Surrogate-model predictions

According to ML-predicted r2SCAN+rVV10, P6/mmm ThIr5(10-10) on Pnma Pt2Ge3(001) has a work of separation of 3.19 J/m^2.